| Formula | Space group | Theory | Remark | Result |
|---|---|---|---|---|
| orthorhombic SrSe₃ | P2₁2₁2, orthorhombic | ML-r²SCAN+rVV10 | - | mean electron effective mass 0.48 electron masses |
| amorphous SiO2/HfO2 with an oxide layer of Nb, at 10.9×10¹⁴ cations/cm² | - | ML-DFT-r2SCAN | a learned potential made the glass; this method failed a lab check; the HfO2 is largely crystalline | threshold shift -0.238 V |
| La2GeAs4 | Pnma | ML-DFT-r2SCAN | - | formation energy -1.03 eV per atom |
| Ba6RhPt2 | P21/c | ML-DFT-r2SCAN | - | formation energy -0.54 eV per atom |